Machine-learning estimates, not calculations

compound & theory & remark & work of separation [J/m²] \\
\hline
NiAl(110) on MoN(10$\bar{1}$1) & surrogate r2SCAN+rVV10 & this method has passed no lab check, and failed one on pairs that react & 3.59 \\
hexagonal Hf$_2$S(10$\bar{1}$0)/cubic V$_3$Sb(111) junction & surrogate r2SCAN+rVV10 & - & 3.16 \\
cubic HgPo(110)/cubic LaZn(110) junction & surrogate r2SCAN+rVV10 & - & 2.14 \\
cubic FeRh(100)/hexagonal YGa$_2$(10$\bar{1}$1) junction & surrogate r2SCAN+rVV10 & - & 3.05 \\
P63/mmc Nb2AlC(0001) on Im-3m Ta(110) & surrogate r2SCAN+rVV10 & - & 5.4 \\
cubic LaP(100)/trigonal BaMg$_2$P$_2$(10$\bar{1}$1) junction & surrogate r2SCAN+rVV10 & - & 1.03 \\
orthorhombic SrSn(111)/hexagonal Ti$_2$GaC(0001) junction & surrogate r2SCAN+rVV10 & - & 2.36 \\
orthorhombic SiS$_2$(010)/cubic PbTiO$_3$(100) junction & surrogate r2SCAN+rVV10 & - & 0.51 \\
cubic LaRh$_2$(111)/cubic ScPt$_3$(100) junction & surrogate r2SCAN+rVV10 & - & 3.45 \\
cubic Si(100)/hexagonal BeO(0001)A junction & surrogate r2SCAN+rVV10 & - & 2.19 \\
Pa-3 CuS2(110) on P4/nmm LaCuOS(001) & surrogate r2SCAN+rVV10 & this method failed a lab check: work of separation & 1.15 \\
cubic VTc(111)/hexagonal MoSe$_2$(0001) junction & surrogate r2SCAN+rVV10 & this method failed a lab check: work of separation & 1.44 \\
hexagonal TaSi$_2$(0001)/monoclinic ZrTe$_3$(001) junction & surrogate r2SCAN+rVV10 & - & 1.36 \\
hexagonal Ho(10$\bar{1}$0)/cubic Th(111) junction & surrogate r2SCAN+rVV10 & - & 2.33 \\
cubic TmIn$_3$(110)/tetragonal FePt(001) junction & surrogate r2SCAN+rVV10 & - & 3 \\
tetragonal NbPd$_3$(001)/rhombohedral LaCuO$_2$(01$\bar{1}$2) junction & surrogate r2SCAN+rVV10 & this method failed a lab check: work of separation & 2.44 \\